# Machine-learning estimates for known or invented materials

LaNi5B2 in #71 by ML-r²SCAN => bulk resistivity at room temperature 20.4 μΩ-cm
CsPd2Sb in P63/mmc by ML-GGA-PBEsol => bulk resistivity at room temperature 20.7 μΩ-cm
Ni2TlS in #166 by ML-r²SCAN => bulk resistivity at room temperature 35.8 μΩ-cm
YIrSr in #65 by ML-r²SCAN => bulk resistivity at room temperature 29.3 μΩ-cm
Cu2Ni6Se5S in #2 by ML-r²SCAN => bulk resistivity at room temperature 62 μΩ-cm
Ta8MoPt2Se14 in #35 by ML-r²SCAN => bulk resistivity at room temperature 174 μΩ-cm
Fe3Mo in Pm-3m by ML-GGA-PBEsol => bulk resistivity at room temperature 21.8 μΩ-cm
La3ZrH4S2 in #156 by ML-r²SCAN => bulk resistivity at room temperature 53 μΩ-cm
YTh5Be2Sb3Ru in #65 by ML-r²SCAN => bulk resistivity at room temperature 73 μΩ-cm
La6CP2Se3 in #12 by ML-r²SCAN => bulk resistivity at room temperature 33.9 μΩ-cm
AmIrH6 in #166 by ML-r²SCAN => bulk resistivity at room temperature 44.7 μΩ-cm
Ti15Si2WC6 in #139 by ML-r²SCAN => bulk resistivity at room temperature 86 μΩ-cm
Er2Hg3Ga in P3m1 by ML-r²SCAN => bulk resistivity at room temperature 76 μΩ-cm
Mg2VLa in Fm-3m by ML-r²SCAN => bulk resistivity at room temperature 73 μΩ-cm
Nb6In3N7 in Cmc21 by ML-r²SCAN => bulk resistivity at room temperature 60 μΩ-cm
CaCu2Mg3 in #191 by ML-r²SCAN => bulk resistivity at room temperature 9.5 μΩ-cm
YSnSi in #63 by ML-GGA-PBEsol => bulk resistivity at room temperature 16.2 μΩ-cm
CeSn2N2 in P4/mbm by ML-r²SCAN => bulk resistivity at room temperature 62 μΩ-cm
Ba3Ca8Mg10Ag2 in #157 by ML-GGA-PBEsol => bulk resistivity at room temperature 60 μΩ-cm
LiIr6Si4 in #187 by ML-r²SCAN => bulk resistivity at room temperature 37.5 μΩ-cm
Nb6C5 in #12 by ML-r²SCAN => bulk resistivity at room temperature 32.8 μΩ-cm
Sm9BiSe2N6 in #204 by ML-r²SCAN => bulk resistivity at room temperature 67 μΩ-cm
Ho2CuGe3 in #156 by ML-GGA-PBEsol => bulk resistivity at room temperature 36.9 μΩ-cm
TiCuSn2 in #129 by ML-r²SCAN => bulk resistivity at room temperature 43.3 μΩ-cm